1. W$_{3}$LiO$_{9}$F [Cc]: ML-DFT (r2SCAN) effective mass of holes in the c direction 2.66 m_e
2. As4N4Cl8 [P42/n]: ML-r²SCAN+rVV10 effective mass of holes in the c direction 9.2 m_e
3. Rb$_{3}$FrBr$_{4}$ [Cmmm]: ML-r²SCAN+rVV10 effective mass of holes in the c direction 2.63 m_e
4. MoGa$_{6}$O$_{12}$ [R$\bar{3}$]: ML-DFT (r2SCAN) effective mass of holes in the c direction 3.9 m_e
5. PtBaTeO$_{6}$ [P312]: ML-DFT (r2SCAN) effective mass of holes in the c direction 6.5 m_e
6. HfAgCsBr$_{6}$ [P$\bar{3}$1c]: ML-r²SCAN+rVV10 effective mass of holes in the c direction 27.4 m_e
7. NpK$_{2}$CuO$_{5}$ [Immm]: ML-DFT (r2SCAN) effective mass of holes in the c direction 12.9 m_e
8. W$_{2}$CdFr$_{2}$S$_{7}$ [Fddd]: ML-r²SCAN+rVV10 effective mass of holes in the c direction 6.8 m_e
9. UThCl$_{6}$ [P4/n]: ML-r²SCAN+U effective mass of holes in the c direction 10.3 m_e
10. Mo$_{2}$SrNiO$_{8}$ [I$\bar{4}$m2]: ML-DFT (r2SCAN) effective mass of holes in the c direction 7.9 m_e
11. Cs4BaHg3I4F8 [Cm]: ML-r²SCAN+rVV10 effective mass of holes in the c direction 5.0 m_e
12. ordered KBr$_{0.25}$Cl$_{0.75}$ [Cmmm]: ML-r²SCAN+rVV10 effective mass of holes in the c direction 2.64 m_e
13. Ag$_{8}$GeTe$_{6}$ [Pmn2$_{1}$]: ML-DFT (r2SCAN) effective mass of holes in the c direction 1.00 m_e
14. orthorhombic Nd$_{3}$AlSe$_{6}$ [Cmc2$_{1}$, no. 36]: ML-DFT (r2SCAN) effective mass of holes in the c direction 0.96 m_e
15. Ba$_{4}$Te$_{2}$As$_{3}$PO$_{18}$ [R3]: ML-r²SCAN+rVV10 effective mass of holes in the c direction 7.2 m_e
16. PaFrCl$_{6}$ [R$\bar{3}$m]: ML-r²SCAN+rVV10 effective mass of holes in the c direction 2.48 m_e
17. Ba$_{2}$Ag$_{3}$B$_{6}$O$_{12}$F [P6$_{3}$/m]: ML-DFT (r2SCAN) effective mass of holes in the c direction 6.9 m_e
18. CH$_{3}$SrO$_{7}$Se [P4$_{3}$]: ML-r²SCAN+rVV10 effective mass of holes in the c direction 9.9 m_e
19. HfHgLi$_{2}$F$_{8}$ [I$\bar{4}$]: ML-DFT (r2SCAN) effective mass of holes in the c direction 20.7 m_e
20. GaYK$_{2}$Br$_{6}$ [R3]: ML-r²SCAN+rVV10 effective mass of holes in the c direction 2.15 m_e
21. GaRbGe [P6$_{3}$/mmc]: ML-DFT (r2SCAN) effective mass of holes in the c direction 2.82 m_e
22. BaZrAs$_{2}$O$_{8}$ [P$\bar{3}$]: ML-DFT (r2SCAN) effective mass of holes in the c direction 4.8 m_e
23. VOF3 [P212121]: ML-DFT (r2SCAN) effective mass of holes in the c direction 11.6 m_e
24. Bi$_{4}$Ag$_{7}$Li$_{4}$IBr$_{3}$Cl$_{21}$ [P$\bar{1}$]: ML-r²SCAN+rVV10 effective mass of holes in the c direction 4.2 m_e